The following values are all machine-learning estimates of the named functional's results, rather than calculations or measurements. Some random noise has been added.

The surrogate r2SCAN functional places the bulk-to-interface transfer energy (dopant energy at the best interface site minus that in the semiconductor) for B on a host lattice site in the interfacial region of Nb₃Ge (A15)/Si(001) (remark: an idealized interface) at about -0.78 eV.
Result for the RhGa/Si(111) interface with an extra Li atom between lattice sites (remark: an idealized interface), surrogate r2SCAN level, segregation energy (best interface site versus semiconductor bulk, negative values favour pile-up): -1.1 eV.
Surrogate r2SCAN | an interstitial Cl atom at the interface of Si(001) with an overlayer of Ni₃Ge (remark: an idealized interface) | best-site segregation energy | -3.41 eV
When interstitial Mo in the interfacial region of PtGe₂/Si(001) (remark: an idealized interface) is treated with surrogate r2SCAN, the segregation energy (dopant energy at the best interface site minus that inside the semiconductor) is -1.2 eV.
The entry for PtGe on Si(001) with an extra vanadium atom between lattice sites at the interface (remark: an idealized interface) records the surrogate r2SCAN minimum segregation energy (interface minus semiconductor interior, at the most favourable site) as about -2.1 eV.
